Estimates, from a fitted model

Columns: ML-estimated band gap [eV]; ML-estimated volume per atom [Å³ per atom]; ML-estimated bulk modulus [GPa]; ML-estimated melting point [K]; ML-estimated maximum zone-centre phonon frequency [cm-1]
In0.85CuGa0.15Se2 | 1.08 24 57 1200 233
Mo2.99Cr0.01B9S22 | 2.32 22 15 820 928
Co0.48Zn0.52O | 2.76 10.4 170 1900 531
CsCuSnSe3 | 1.16 30 22 930 248
ScSrSi4N7 | 4.58 11.1 190 2300 1041
CsGeN | 1.85 25 33 890 767
Sn0.04Bi1.96Te2Se | 0.29 32 39 890 150
TiLa2SrO6 | 3.71 14.2 120 2400 715
Sn7K3ICl16 | 3.63 29 18 560 257
Bi2SnSe4 | 0.38 28 43 960 176
La2S2.8Te0.2 | 2.53 26 71 1900 310
Pt2CsS3 (R-3m) | 1.68 26 30 1200 383
Ba3B2SO9 | 5.56 14.6 63 1600 1433
Y2TeS2 | 2.42 28 54 1900 295
NiEr2O4 (P4/ncc) | 3.18 11.9 160 2200 698
BiDyO3 | 2.89 15.2 90 1700 611